These calculated values have been blurred a little, so none is exact.

Approximate HSE06 with spin–orbit coupling shift of the electron barrier for Ga for Si in the film (site 10, with 6 Ti and 2 Si as neighbours) at a contact of amorphous Ti0.50Si0.50 on Si, sample 15: -0.01 eV.
Note that the approximate DFT (r2SCAN) partition energy (inside Si less inside Si0.75Ge0.25) for O as an interstitial at the interface of Si on Si0.75Ge0.25(001) (1.66×10¹⁴ per cm²) (remark: the alloy is an ordered stand-in; a nearly equal site gives another shift) is about 0.08 eV.
System: Te incorporated on the P sublattice at the In0.5Al0.5P-on-In0.5Ga0.5P(001) interface (1.55×10¹⁴ per cm²); functional: approximate DFT (r2SCAN); energy relative to the main interface site (in place of P, in the second atomic layer of In0.5Al0.5P): 0.1 eV.
The approximate hybrid DFT (HSE06) value of the transition level above valence band (+1/-1) for the H_i–O_i complex in monoclinic hafnium zirconate (Pc, an ordered alloy) is 1.6 eV.
Note on the MgGa2/GaP(001) interface (remark: this method failed its lab check): hole barrier with approximate r²SCAN with HSE06 band edges is about 1.2 eV.
The transition level below conduction band (+2/+1) for the P_Ge–P_Ge complex in zinc-blende SiGe (an ordered alloy) (remark: P_Ge–P_Ge can rearrange into a lower defect), according to approximate hybrid DFT (HSE06), is 0.36 eV.
Using approximate DFT (r2SCAN), we find that the migration barrier (in all three dimensions) for vacancy-mediated Ag diffusion on the Pt sublattice in platinum is about 1.67 eV.
